Properties predicted by machine learning for real and hypothetical materials (not first-principles results)

Crystal & Space group & Case & Functional & Energy required to interchange two atoms on nearby lattice sites [eV] \\
\hline
Fe5Co4Si & R-3m & Fe and Si on each other's sites, charge: 0 & ML-DFT-r2SCAN & 0.12 \\
Mn4Zn5 & I4/mmm & Zn–Mn antisite pair, charge: 0 & ML-DFT-r2SCAN & 0.06 \\
CuMgSi4O10 & P4/ncc & Si–Cu antisite pair, charge: 0 & ML-r2SCAN+U & 3.82 \\
Ca6Ga2Sn & Immm & Ca–Sn antisite pair, charge: 0 & ML-DFT-r2SCAN & 2.34 \\
RhPtZnFe & P4mm & Fe–Zn antisite pair, charge: 0 & ML-DFT-r2SCAN & 0.18 \\
C9H8N2O2S & P21 & S–H antisite pair, charge: 0 & ML-DFT-r2SCAN & 1.14 \\
CuSn & Pnma & Sn and Cu on each other's sites, charge: 0 & ML-DFT-r2SCAN & 1.58 \\
Ga4SnSb2Se & I-42m & Sb–Se antisite pair, charge: 0 & ML-r2SCAN+rVV10 & -0.02 \\
MgZn2P2 & P-4m2 & Zn and Mg on each other's sites, charge: 0 & ML-r2SCAN+rVV10 & 0.42 \\
IrZn & Pm-3m & Zn and Ir on each other's sites, charge: 0 & ML-DFT-r2SCAN & 1.02 \\
Ca2TeAt2 & P-3m1 & At and Te on each other's sites, charge: 0 & ML-DFT-r2SCAN & 0.49 \\
NiTi3S6 & R-3 & Ni–Ti antisite pair, charge: 0 & ML-DFT-r2SCAN & 0.99 \\
ScCoAu & P-62m & Co–Sc antisite pair, charge: 0 & ML-DFT-r2SCAN & 1.65 \\
YSc3Al4 & Pmma & Al–Sc antisite pair, charge: 0 & ML-DFT-r2SCAN & 1.14 \\
BaV2As2 & I4/mmm & As–V antisite pair, charge: 0 & ML-DFT-r2SCAN & 4.87 \\
aluminium nitride (AlN) & P63mc & Al–N antisite pair, charge: 0 & ML-r2SCAN+rVV10 & 14.74 \\